a-Si0.59Sr0.2B0.15Ge0.06O1.72 by ML-DFT (r2SCAN) (remark: a learned potential made the glass) => static dielectric constant 6.01
a-Hf0.51Nb0.31La0.14Mg0.04O2.04 by ML-DFT (r2SCAN) (remark: a learned potential made the glass) => static dielectric constant 20.8
a-Zr0.41Al0.37Hf0.22O1.81 by ML-DFT (r2SCAN) (remark: a learned potential made the glass) => static dielectric constant 17.3
a-B0.3Si0.28Al0.27Zr0.15O1.72 by ML-DFT (r2SCAN) (remark: a learned potential made the glass) => static dielectric constant 6.48
amorphous Ta68Ti23Bi9 oxide by ML-DFT (r2SCAN) (remark: a learned potential made the glass) => static dielectric constant 22.0
amorphous W38Ta33Ni29 oxide by ML-DFT (r2SCAN) (remark: a learned potential made the glass) => static dielectric constant 12.6
amorphous Ta54Ir46 oxide by ML-DFT (r2SCAN) (remark: a learned potential made the glass) => static dielectric constant 17.3
a-Hf0.54N0.46 (ρ = 2.778 g/cm³) by ML-DFT (r2SCAN) (remark: a learned potential made the glass) => static dielectric constant 17.6